{"formula": "thallium (0001) on top of molybdenum trioxide (100)", "xc": "ML-r2SCAN+rVV10 with HSE06 band edges", "n-type barrier height [eV]": 0.43}
{"formula": "La3Ag2Au", "sg": "Cmmm", "xc": "ML-r2SCAN", "ħω_p [eV]": 4.49}
{"formula": "Mo₄Cu₅(411)", "sg": "I4/mmm", "xc": "ML-r2SCAN", "work function [eV]": 4.34}
{"formula": "amorphous Be0.8Si0.2O1.2 on GaN", "xc": "ML-r2SCAN with hybrid band edges", "remark": "a learned potential made the glass; this method failed a lab check", "conduction band offset (barrier for electrons) [eV]": 3.45}
{"formula": "vanadium diselenide/1L h-BN contact", "xc": "ML-r2SCAN+rVV10", "unrelaxed work of adhesion [J/m2]": 0.28}
{"formula": "CaSi on amorphous ZrO2", "xc": "ML-r2SCAN", "remark": "a learned potential made the glass", "unrelaxed W_sep [J/m2]": 2.63}
{"formula": "Zr6AsP3S2", "sg": "C2/m", "xc": "ML-r2SCAN", "elastic shear modulus [GPa]": 72}
{"formula": "tungsten disilicide (110)/1L molybdenum disulfide contact", "xc": "ML-r2SCAN+rVV10", "unrelaxed work of adhesion [J/m2]": 0.95}